These notes report only estimates from a machine-learned model of what the named methods would give, not calculations or measurements. Some random noise has been added.

Checked the surrogate r2SCAN minimum segregation energy (interface minus semiconductor interior, at the most favourable site) for the RhGe/Ge(001) interface with Se substituting for Ge (remark: an idealized interface) and got -2.1 eV.
Applied to a layer of W(110) on a substrate of SrMoO3(110) (cubic perovskite structure) with a sheet density of 4.5e14 P atoms per cm² sandwiched between them (remark: this method has passed no lab check, and failed one on pairs that react), surrogate r2SCAN+rVV10 gives the relaxed separation work (lower of the values for leaving the impurity on the film or on the substrate) as 1.29 J/m².
The interfacial work of separation obtained with surrogate r2SCAN for Sn(100)/rock salt-type SrO(110) with C at a dose of 1.2e15 cm^-2 between film and substrate (remark: not checked against measurements) is 0.1 J/m2.
Property: defect binding energy (pair and separate parts all uncharged, positive means bound); system: the Al_Ge substitutional defect next to Ru at an interstitial site in Ge; surrogate HSE06 value: 1.7 eV.
Using surrogate HSE06, we find that the association energy (energy released on pairing, with all species neutral) for Zn at a site normally held by Si adjacent to the Ag_i defect in SiGe (F-43m) is about 1.8 eV.
The surrogate HSE06 data give the defect-pair binding energy for the Bi-on-F substitution adjacent to the Be_Ca substitutional defect in CaF2 (Fm-3m) (remark: all defects neutral) as about 3.2 eV.
For the first-neighbour pair formed by one Ni atom in place of a host Si atom and one F atom in an interstitial position in SiGe, ordered as zinc blende (the real alloy is random), we find the surrogate HSE06 pair dissociation energy (energy needed to split the neutral pair into isolated neutral defects) to be 0.9 eV.
We report the surrogate HSE06 binding energy (cost of moving the two defects far apart, all species neutral) for a defect pair in Ge (Fd-3m) with a single Ni interstitial next to one Cu atom in an interstitial position as 0.6 eV.
The surrogate r2SCAN functional places the segregation energy (negative when the best interface site is more stable than a site inside the semiconductor) for Ga at a site normally held by Si placed at the YCu5-on-Si(001) interface (remark: an idealized interface) at -0.9 eV.
Going by surrogate HSE06, the neutral binding energy (referenced to the two isolated neutral defects, positive if pairing is favoured) for interstitial Sc and a single In atom replacing W in adjacent positions in the bulk 2H-WSe2 lattice should be 2.0 eV.
Entry for the nearest-neighbour configuration of a single Na atom replacing Ga and a single Ga vacancy in GaAs (F-43m): surrogate HSE06 pair binding energy (neutral charge states, negative if unbound) = about 0.99 eV.
Applied to Re occupying one Si site immediately neighbouring the Zn_i defect in silicon, surrogate HSE06 gives the association energy (energy released on pairing, with all species neutral) as 3.4 eV.
[surrogate HSE06] The binding energy (drop in energy from two distant neutral defects to one neutral pair) for interstitial B in the first coordination shell of the F-on-C substitution in 3C-SiC is 2.4 eV.
When germanium containing the S_i defect attached to the vacancy-dopant cluster Be2V is treated with surrogate HSE06, the neutral-interstitial binding energy is 5.5 eV.
The segregation energy per dopant atom obtained with surrogate r2SCAN for the N interstitial in the interfacial region of WGe2/Si(001) (remark: an idealized interface) is -1.57 eV.
In this work, the neutral-pair binding energy for Sb occupying one S site adjacent to an extra Ta atom between lattice sites in bulk 2H-WS2 at the surrogate HSE06 level is about 0.72 eV.
The predicted segregation energy per atom (most stable interface position minus a position inside the semiconductor) for an extra Cu atom between lattice sites at the interface of ZrSi on Ge(110) (remark: an idealized interface), using surrogate r2SCAN, is -1.34 eV.
The surrogate HSE06 prediction for the defect-pair binding energy of the 1NN complex of the O-on-Sb substitution with Se substituting for Sb in zinc-blende GaSb (remark: all defects neutral) is 0.6 eV.
